Surrogate-model predictions

surrogate r²SCAN+rVV10 run on BaWO₄(001) with a Ca(001) overlayer (remark: this method failed a lab check: a work of adhesion's change between two substrates) finished: separation work = 0.83 J/m²
surrogate r²SCAN+rVV10 run on NbPd₃(101)/cubic TaN(100) finished: ideal work of separation (W_sep) = 3.15 J/m²
surrogate r²SCAN+rVV10 run on I4/mcm W2B(101) on F-43m InSb(110) (remark: this method failed a lab check: work of separation) finished: ideal work of separation (W_sep) = 2.42 J/m²
surrogate r²SCAN+rVV10 run on TiB₂(0001)/YAg(111) finished: ideal work of separation (W_sep) = 3.88 J/m²
surrogate r²SCAN+rVV10 run on P63/mmc Mg(10-11) on Cmce Ba2PdF6(100) (remark: this method failed a lab check: work of separation) finished: ideal work of separation (W_sep) = 1.22 J/m²
surrogate r²SCAN+rVV10 run on P-3m1 TiSe2(0001) on R-3m KErS2(0001) (remark: this method failed a lab check: work of separation) finished: ideal work of separation (W_sep) = 0.33 J/m²
surrogate r²SCAN+rVV10 run on BiTi₈O₇(010)/Co₂MnGe(110) finished: ideal work of separation (W_sep) = 2.5 J/m²
surrogate r²SCAN+rVV10 run on MgWO₄(010) with a Rh(111) overlayer (remark: this method failed a lab check: a work of adhesion's change between two substrates) finished: separation work = 0.86 J/m²
surrogate r²SCAN+rVV10 run on K(110) on ZrO2(100) (polar orthorhombic hafnia structure) (remark: this method failed a lab check: a work of adhesion's change between two substrates) finished: separation work = 0.76 J/m²
surrogate r²SCAN+rVV10 run on hexagonal Co(10-11)/Pt₂Ge₃(100) finished: ideal work of separation (W_sep) = 3.26 J/m²
surrogate r²SCAN+rVV10 run on Pd₃S(001)/GaSb(110) (remark: this method failed a lab check: work of separation) finished: ideal work of separation (W_sep) = 1.9 J/m²
surrogate r²SCAN+rVV10 run on Au(100)/TaNi₃(010) finished: ideal work of separation (W_sep) = 3.6 J/m²